These calculated values have been blurred a little, so none is exact.

[approximate HSE06] The partition energy in AlAs relative to GaAs for H as an interstitial at the interface of AlAs on GaAs(001) (1.56×10¹⁴ per cm²) (remark: a nearly equal site gives another shift) is -0.21 eV.
The approximate r2SCAN number for the binding energy for B_Ge (q = -1) + Ga_Si (q = -1) -> (B_Ge–Ga_Si) (q = -2) (> 0 is attractive) of a pair made of a gallium substitutional on silicon and a boron substitutional on germanium (GaSi–BGe) in zinc blende SiGe (chemically ordered alloy) is about -0.81 eV.
In the case of a pair made of a tungsten substitutional on hafnium and a silicon substitutional on hafnium (WHf–SiHf) in HfZrO4 (hafnium zirconium oxide) (Pc, no. 7, chemically ordered alloy) (remark: some electrons of Si_Hf–W_Hf(-3) may be the host's own; some electrons of Si_Hf(-2) may be the host's own), the binding energy for Si_Hf (q = -2) + W_Hf (q = -1) -> (Si_Hf–W_Hf) (q = -3) (> 0 is attractive) from approximate r2SCAN is about 0.66 eV.
We report the approximate r²SCAN with HSE06 band edges n-SBH for the NbCr2/Ge(100) contact (remark: this method failed its lab check) as 0.63 eV.
The work of separation W_sep without relaxation that approximate r2SCAN assigns to a Ba3Co/a-HfO2 stack (remark: a learned potential made the glass) is 2.4 J/m².
